Q: What does ML-r²SCAN and r²SCAN+rVV10 give for KTl2In3Te2Se4 (space group I4/mcm, #140)?
A: The electronic part of the relative permittivity (εel) is 8.3.

Task: estimate the ML-PBEsol+U result for Y3Ti3GaGeO12 (space group Pnma, #62).
Answer: electronic part of the relative permittivity (εel) 5.48

Q: What does ML-r²SCAN give for Tl2BiPuSe4 (space group Amm2)?
A: The ε_elec from r2SCAN is 11.5.

Task: estimate the ML-HSE result for Zr(S2)(P2S6) (space group Cmce).
Answer: electronic part of the relative permittivity (εel) 4.69

Q: What does ML-r²SCAN give for CaZnSn2S4 (space group R-3m, #166)?
A: The electronic part of the relative permittivity (εel) is 9.6.

Task: estimate the ML-r²SCAN result for SrSn5Te6 (space group C2/m, #12).
Answer: ε_elec from r2SCAN 26.7

Q: What does ML-r²SCAN give for BiCuP2S6 (space group P-1, #2)?
A: The ε_elec from r2SCAN is 8.01.

Q: What does ML-HSE give for Ca2CoCuO8 (space group P-1)?
A: The electronic part of the relative permittivity (εel) is 4.77.

Task: estimate the ML-HSE result for Hg4Sc3O8Br (space group P4/mmm, #123).
Answer: electronic part of the relative permittivity (εel) 4.80

Q: What does ML-r²SCAN give for BaTiN2 (space group Pmmn, #59)?
A: The electronic part of the relative permittivity (εel) is 7.58.

Q: What does ML-r²SCANh give for strontium gallate (space group P21/c, #14)?
A: The electronic part of the relative permittivity (εel) is 3.05.

Task: estimate the ML-r²SCAN result for CsAg2VSeS3 (space group Ama2, #40).
Answer: ε_elec from r2SCAN 5.07

Q: What does ML-r²SCAN0 give for Ac2GaAlO6 (space group Fm-3m, #225)?
A: The electronic part of the relative permittivity (εel) is 3.92.

Task: estimate the ML-r²SCAN result for Cs3CuMoSeS4 (space group P21/m, #11).
Answer: ε_elec from r2SCAN 4.36

Q: What does ML-r²SCAN give for Cd2SiPtF12 (space group R-3, #148)?
A: The electronic part of the relative permittivity (εel) is 2.45.

Q: What does ML-HSE give for Ag2Cr2HfSe6 (space group P-31m, #162)?
A: The electronic part of the relative permittivity (εel) is 10.4.